Estimates, from a fitted model

Columns: ML-estimated lattice thermal conductivity [W/mK]; ML-estimated volume per atom [Å³/atom]
Ca0.98Ru4Ni12.03Fe0.05 | 8.0, 12.52
Ta3Te6Sn | 1.67, 27.4
HfGaSb6 | 1.57, 26.2
Bi0.91Sb1.09Te1.26Se1.74 | 0.87, 29.7
Nd0.92Er0.08Zn0.79Bi1.98 | 1.11, 27.7
BaK2S2 | 2.02, 32.8
ErNiAs | 4.46, 17.66
Na9Zn3Sb3As2 | 0.84, 27.1
SrNiSb3 | 1.65, 25.1
Zr6CrTe2 (No. 189) | 7.1, 21.3
CoSiPd (F-43m) | 6.1, 12.68
YRuZn | 4.65, 18.59
Ba2AlSbSe5 | 0.67, 29.5
ordered Sr3AlSb1.8As1.2 | 1.26, 31.5
K2Li2SnSe4 | 0.82, 27.7
Ca2.96Lu1.04Bi3 | 1.53, 31.1
In3Sb2P | 7.6, 31.0
GeBi3InTe7 | 0.454, 31.7
VGeO3 | 14.7, 11.13
Sr0.98Fe4Al7.248I4.832 | 2.16, 23.7
BaMg6Zn2P6 | 3.64, 21.1
Ta2NiTe | 4.97, 18.69
Eu0.96Fe4Sb11.86Bi0.08 | 1.59, 22.6
LiDy0.9Y0.1Bi2 | 1.54, 25.7